Learned estimates of DFT results for known or invented materials:

compound; space group; system; functional; remark; result
Al₆ON₃; C2/m; N/Al site exchange, charge: 0; ML-r2SCAN; -; energy to exchange two nearby atoms 7.53 eV
Ba₆La₂Al₃IrO₁₅ (110) surface; Cmc2₁; -; ML-r2SCAN; -; ionization energy 2.53 eV
Mg₆O₅S; C2/m; Mg-site Ni; ML-DD-RSH-CAM; further charges may be stable; transition level above valence band (0/-1) 5.13 eV
Ba₂CaPd; P3̄1m; -; ML-r2SCAN; -; energy of formation -0.34 eV/atom
MoIr on amorphous ZrO2; -; -; ML-r2SCAN; "a learned potential made the glass; this method failed a lab check"; effective work function 4.33 eV
Ba₂Mg₃Sn₄ (201̄) surface; Cc; -; ML-r2SCAN; -; adsorption energy of H by r2SCAN -0.24 eV
SrCa₆La₃P₃Pd₁₀; Cm; -; ML-r2SCAN; -; bulk modulus 68 GPa
Li₃Sr₂SbO₆; Fddd; -; ML-r2SCAN; -; bulk modulus 85 GPa
MgZnSiO₄; R3; -; ML-r2SCAN; -; mean lattice thermal conductivity with one isotope of each element at 300 K by the Boltzmann equation in r2SCAN 8.2 W/(m K)
Ca₃TeO₄; Pmn2₁; -; ML-HSE06; -; electronic permittivity 3.80
β-Al₀.₅In₀.₅GaO₃/β-Al₀.₅In₀.₂₅Ga₁.₂₅O₃ on a (001) β-Al₀.₅Ga₁.₅O₃ substrate; -; -; an ML model of a dielectric-dependent hybrid with spin–orbit coupling; this method failed a lab check; electron barrier from the first layer into the second 0.27 eV
AgAsOF₄; P2₁/c; neutral vacant O site, in the oxygen-rich limit; ML-r2SCAN; -; defect formation energy 2.41 eV
Zn₂GaAsO₆; C2/c; -; ML-r2SCAN; -; mean electron mass 0.28 m_e
AgMg(110)/W-terminated WC(0001) (tungsten carbide type) interface; -; -; ML-r2SCAN+rVV10; this method failed a lab check; work of separation 2.97 J/m²
CaNd₄Cr₂O₁₃; C2/c; -; ML-HSE06; 4f levels left out; predicted band gap 2.88 eV
TeSeCl; C2/m; -; ML-HSE06; -; predicted band gap 0.63 eV
V₃Te (221) surface; Pm3̄n; -; ML-r2SCAN; -; work function 3.78 eV
LaAl₀.₂₅Y₀.₇₅O₃/Sr₀.₅Pb₀.₅HfO₃ on a (001) BiYO₃ substrate; -; -; an ML model of a dielectric-dependent hybrid with spin–orbit coupling; this method failed a lab check; electron barrier from the first layer into the second -1.78 eV
InFGe₂; P4/mmm; -; ML-r2SCAN; -; predicted band gap 0.00 eV
double perovskite Cs₂KBiF₆; -; Rh interstitial defect; ML-HSE06; further charges may be stable; transition level above valence band (+1/0) 3.15 eV
amorphous ZrO₂ with a crystalline W₃VN₄ metal gate; -; -; ML-r2SCAN; a learned potential made the glass; unrelaxed work of separation 2.49 J/m²
glassy zirconium bismuth oxide (Zr₀.₆₂Bi₀.₃₈O₁.₈₁); -; -; ML-r2SCAN+rVV10; a learned potential made the glass; formation energy -2.85 eV/atom
PdPtAuTe₄ (011) surface; Imma; -; ML-r2SCAN+rVV10; -; surface energy 0.57 J/m2
HfPdCuIn; F4̄3m; -; ML-r2SCAN; -; predicted band gap 0.00 eV